A fitted model's guesses for possibly hypothetical materials.

We ran ML-r²SCAN on amorphous Nb68Co14B11Zn7 (remark: a learned potential made the glass) and found that its mass per unit volume is 8.15 g/cm^3.
We ran ML-HSE on CuPdP2O7 (space group C2) and found that its predicted electronic band gap is 2.83 eV.
We ran ML-r²SCAN on PrCoSi3 (space group I4mm) and found that its room-temperature resistivity is 24.4 uOhm cm.
We ran an ML model of the study of a defect (r²SCAN+rVV10, against HSE06's band edges) on the point defect H_i in Zr2O2SeS (space group P2_1) (remark: further charges may be stable) and found that its defect formation energy E_f (E_F at midgap, most favorable chemical potentials) is 1.52 eV.